These calculated values have been blurred a little, so none is exact

According to approximate HSE06, As on Ga's site next to Mg on Ga's site in zinc-blende GaAs in F-43m has a binding energy of the complex (As$_\text{Ga}^{+}$ + Mg$_\text{Ga}^{-}$ → (As$_\text{Ga}$-Mg$_\text{Ga}$)$^{0}$, positive means attraction) of 0.5 eV. According to approximate HSE06, the scandium–beryllium complex (ScSi–BeSi) in 4H-carborundum in No. 186 (remark: Be_Si–Sc_Si can rearrange into a lower defect) has a binding energy of the complex (E$_F$ = E$_v$ + E$_g$/2, positive means attraction) of -0.35 eV. According to approximate HSE06, the lanthanum–chlorine complex (LaZr–ClO) in baddeleyite (zirconium oxide) has a binding energy of the complex (Cl$_\text{O}^{+}$ + La$_\text{Zr}^{-}$ → (Cl$_\text{O}$-La$_\text{Zr}$)$^{0}$, positive means attraction) of 0.55 eV. At the approximate HSE06 level, the silicon–germanium complex (SiGa–GeGa) in wurtzite gallium mononitride in No. 186 shows a binding energy of the complex (Ge$_\text{Ga}^{+}$ + Si$_\text{Ga}^{+}$ → (Ge$_\text{Ga}$-Si$_\text{Ga}$)$^{2+}$, positive means attraction) of -0.28 eV. At the approximate HSE06 level, the titanium–nitrogen complex (TiHf–NO) in hafnium dioxide (HfO$_2$) in No. 29 (remark: the host may rearrange around N_O–Ti_Hf(+5); the host may rearrange around N_O(+5); N_O(+5) may not be converged) shows a binding energy of the complex (N$_\text{O}^{5+}$ + Ti$_\text{Hf}^{0}$ → (N$_\text{O}$-Ti$_\text{Hf}$)$^{5+}$, positive means attraction) of 2.14 eV. According to approximate HSE06, La on Al's site next to La on Al's site in α-Al2O3 in R-3c has a binding energy of the complex (La$_\text{Al}^{0}$ + La$_\text{Al}^{0}$ → (La$_\text{Al}$-La$_\text{Al}$)$^{0}$, positive means attraction) of 0.32 eV. At the approximate HSE06 level, the sulfur–aluminum complex (SSi–AlSi) in diamond cubic elemental silicon shows a binding energy of the complex (Al$_\text{Si}^{-}$ + S$_\text{Si}^{2+}$ → (Al$_\text{Si}$-S$_\text{Si}$)$^{+}$, positive means attraction) of 1.71 eV. According to approximate HSE06, Li on Ga's site next to Ti on Ga's site in β-Ga2O3 in C2/m has a trap level E$_t$ − E$_v$ (0/-) of 1.26 eV.